Predictions of a model fitted to DFT for materials that may not exist.

compound; symmetry; method; electron effective mass [m_e]
CaPtBr12O2; P21/c; ML-r²SCAN+rVV10; 2.21
LiGdPdGe; F4̄3m; ML-DFT (r2SCAN); 0.57
CsKMg₂P₂; P4mm; ML-r²SCAN+rVV10; 0.31
Fe₅CuBr₈Cl₈; Pmmm; ML-r²SCAN+U+rVV10; 8.4
sodium tetrachlorozincate (Na₂ZnCl₄); Pnma; ML-r²SCAN+rVV10; 0.47
Rb3LiGd4Se8S32; P-1; ML-DFT (r2SCAN); 4.2
SnBi₆S₁₀; R3̄m; ML-r²SCAN+rVV10; 0.28
Cs₃RbFr₂F₆; C2/m; ML-DFT (r2SCAN); 0.42
K₂Sc₂NaSe₆; P2₁; ML-r²SCAN+rVV10; 1.48
C₁₂H₁₆N₆O₂₀Zn; P1̄; ML-r²SCAN+rVV10; 9.5
Na₃Tl(PO₄)₂; C2/m; ML-DFT (r2SCAN); 0.78
ScI₂Cl; C2/m; ML-r²SCAN+rVV10; 2.12
Ba₃As₂S₈; P4̄2₁m; ML-r²SCAN+rVV10; 0.66
Se₆Br₄F₃Zr; P2₁2₁2₁; ML-r²SCAN+rVV10; 5.5
Fr₂Cs₂Rb₅Ca₂F₁₃; P1̄; ML-DFT (r2SCAN); 0.49
C4H7ClN2Na2O4S; Imma; ML-r²SCAN+rVV10; 3.5
YAl₃C₃; Pbca; ML-HSE06 with spin-orbit coupling where it matters, over all directions; 0.35
silver indium selenide (AgInSe₂); I4̄2d; ML-r²SCAN+rVV10; 0.073
LiZnSiB6; Cmce; ML-DFT (r2SCAN); 0.47
CsRb₂Ta₃O₆(BO₃)₂; Amm2; ML-DFT (r2SCAN); 0.61
TcCd₁₁As₂₄; C222; ML-HSE06 with spin-orbit coupling where it matters, over all directions; 0.41
KNaZn2As2; P-3m1; ML-r²SCAN+rVV10; 0.095
Ba₆Sc₂Mo₃O₁₈; I4₁md; ML-DFT (r2SCAN); 1.44
NaIn₂UI₆; R3; ML-r²SCAN+U+rVV10; 3.8